Q: What does ML-HSE06+D3 give for Lu2Pt2S5 (space group P-3m1, No. 164)?
A: The estimated band-gap energy is 1.38 eV.

Q: What does ML-HSE06 hybrid DFT give for HgC12N6H8Br2 (space group P-1, No. 2)?
A: The estimated band-gap energy is 2.20 eV.

Q: What does ML-HSE06 hybrid DFT give for Ba2MgSe3 (space group Pnma, No. 62)?
A: The estimated band-gap energy is 2.86 eV.

Q: What does ML-HSE06 hybrid DFT give for LiAg3Pt2O6 (space group C2/m, No. 12)?
A: The estimated band-gap energy is 2.21 eV.